TaNi2Ga on InGaAs2(110); ML-r2SCAN with HSE06 band edges (remark: this method failed a lab check); ΦBn: -0.18 eV
NbNi3 deposited on gallium arsenide (110); ML-r2SCAN with HSE06 band edges (remark: this method failed a lab check); ΦBn: 0.55 eV
NiBi2 deposited on SiGe(001); ML-r2SCAN with HSE06 band edges (remark: this method failed a lab check); ΦBn: 0.75 eV
NbGa3 on Si(111), with segregated Cl; ML-r2SCAN with HSE06 band edges (remark: this method failed a lab check); ΦBn: 0.46 eV
niobium dihydride deposited on SiGe(001); ML-r2SCAN with HSE06 band edges (remark: this method failed a lab check); ΦBn: 0.61 eV
Pt3Sn deposited on 4H-SiC(000-1); ML-r2SCAN with HSE06 band edges (remark: this method failed a lab check); ΦBn: 0.96 eV
ScSn2 on 3C-SiC(001); ML-r2SCAN with HSE06 band edges (remark: this method failed a lab check); ΦBn: 0.24 eV
lanthanum monotelluride deposited on In2AsP(001); ML-r2SCAN with HSE06 band edges (remark: this method failed a lab check); ΦBn: -0.20 eV
silver deposited on 3C-SiC(001); ML-r2SCAN with HSE06 band edges (remark: this method failed a lab check); ΦBn: 0.50 eV
HfMo2 deposited on 3C-SiC(001); ML-r2SCAN with HSE06 band edges (remark: this method failed a lab check); ΦBn: 0.42 eV
dicobalt silicide deposited on zinc oxide (10-10); ML-r2SCAN with HSE06 band edges (remark: this method failed a lab check); ΦBn: -0.12 eV
TaNi2Ga deposited on InGaAs2(001); ML-r2SCAN with HSE06 band edges (remark: this method failed a lab check); ΦBn: -0.10 eV
AuSn deposited on zinc sulfide (110); ML-r2SCAN with HSE06 band edges (remark: this method failed a lab check); ΦBn: 1.57 eV
TiIr deposited on 6H-SiC(0001); ML-r2SCAN with HSE06 band edges (remark: this method failed a lab check); ΦBn: 0.98 eV
ZrNi2Ga deposited on zinc selenide (110); ML-r2SCAN with HSE06 band edges (remark: this method failed a lab check); ΦBn: 0.72 eV
PdSn3 on InGaAs2(001); ML-r2SCAN with HSE06 band edges (remark: this method failed a lab check); ΦBn: -0.01 eV
iridium ditelluride deposited on 6H-SiC(0001); ML-r2SCAN with HSE06 band edges (remark: this method failed a lab check); ΦBn: 1.00 eV
NbIr3 deposited on aluminum nitride (000-1); ML-r2SCAN with HSE06 band edges (remark: this method failed a lab check); ΦBn: 2.42 eV
divanadium carbide deposited on CdZnTe2(110); ML-r2SCAN with HSE06 band edges (remark: this method failed a lab check); ΦBn: 0.35 eV
CuZn on AlN(10-10); ML-r2SCAN with HSE06 band edges (remark: this method failed a lab check); ΦBn: 2.93 eV
ruthenium diboride deposited on InGaP2(110); ML-r2SCAN with HSE06 band edges (remark: this method failed a lab check); ΦBn: 0.74 eV
AuPb2 deposited on aluminum antimonide (001); ML-r2SCAN with HSE06 band edges (remark: this method failed a lab check); ΦBn: 1.08 eV
TiRe deposited on β-Ga2O3(100); ML-r2SCAN with HSE06 band edges (remark: this method failed a lab check); ΦBn: 0.09 eV
ErPt3 deposited on silicon(001), with Se segregation; ML-r2SCAN with HSE06 band edges (remark: this method failed a lab check; 4f levels left out); ΦBn: 0.43 eV
La2Sn5 on diamond(111); ML-r2SCAN with HSE06 band edges (remark: this method failed a lab check); ΦBn: 4.07 eV
ZrPt3 deposited on AlGaAs2(001); ML-r2SCAN with HSE06 band edges (remark: this method failed a lab check); ΦBn: 0.90 eV
titanium trialuminide deposited on zinc telluride (110); ML-r2SCAN with HSE06 band edges (remark: this method failed a lab check); ΦBn: 1.02 eV
Hf5Si3 deposited on AlGaN2(10-10); ML-r2SCAN with HSE06 band edges (remark: this method failed a lab check); ΦBn: 1.45 eV
LaPt5 deposited on aluminum antimonide (001); ML-r2SCAN with HSE06 band edges (remark: this method failed a lab check); ΦBn: 0.97 eV
osmium dioxide deposited on c-BN(110); ML-r2SCAN with HSE06 band edges (remark: this method failed a lab check); ΦBn: 4.36 eV
Ti2Cu3 deposited on gallium nitride (000-1); ML-r2SCAN with HSE06 band edges (remark: this method failed a lab check); ΦBn: 0.63 eV
Rh3Se8 deposited on InAlP2(110); ML-r2SCAN with HSE06 band edges (remark: this method failed a lab check); ΦBn: 1.20 eV